Surrogate-model predictions

estimated r²SCAN+rVV10 predicts that LiPd(10-11) on a Zr2Ni(211) substrate has a work of separation of 2.9 J/m². estimated r²SCAN+rVV10 gives Y2C(0001) on a Ni3P(110) substrate a work of separation of 3.2 J/m². estimated r²SCAN+rVV10 predicts that Rh(110) on a ZnSiO3(100) substrate (remark: this method failed a lab check: work of separation) has a work of separation of 1.8 J/m². estimated r²SCAN+rVV10 gives Cu2SnTe3(010) on a Rb2PtS2(001) substrate (remark: this method failed a lab check: work of separation) a work of separation of 0.4 J/m². estimated r²SCAN+rVV10 predicts that Ho(10-10) on a NdCd(111) substrate has a work of separation of 2.3 J/m². estimated r²SCAN+rVV10 predicts that V3B2(201) on a LaS(100) substrate has a work of separation of 2.1 J/m². estimated r²SCAN+rVV10 gives ZrSiO4(100) on an Al4C3(0001) substrate a work of separation of 1 J/m². estimated r²SCAN+rVV10 gives YNi2(110) on a TaSb2(001) substrate a work of separation of 3.4 J/m². estimated r²SCAN+rVV10 predicts that InTaO4(010) covered by RuAl(110) (remark: this method failed a lab check: a work of adhesion's change between two substrates) has a work of separation of 2 J/m². estimated r²SCAN+rVV10 gives Hf(0001) on IrSi(011) (MnP structure) (remark: this method has passed no lab check, and failed one on pairs that react) a work of separation of 4.4 J/m². estimated r²SCAN+rVV10 predicts that TaB2(10-11) on a BaSiF6(11-20) substrate (remark: this method failed a lab check: work of separation) has a work of separation of 0.4 J/m². estimated r²SCAN+rVV10 gives Cmcm Pd3S(001) on Pm-3m BaZrO3(110) (remark: this method failed a lab check: work of separation) a work of separation of 0.9 J/m². estimated r²SCAN+rVV10 gives GaAs(110) on a NaRhO2(0001) substrate a work of separation of 0.6 J/m². estimated r²SCAN+rVV10 gives TaO2(100) on a NbTe2(20-1) substrate a work of separation of 0.3 J/m². estimated r²SCAN+rVV10 predicts that TaO2(110) on a NdSe(100) substrate has a work of separation of 1.6 J/m². estimated r²SCAN+rVV10 gives Hf3Ge2(100) on an In(110) substrate a work of separation of 2.3 J/m².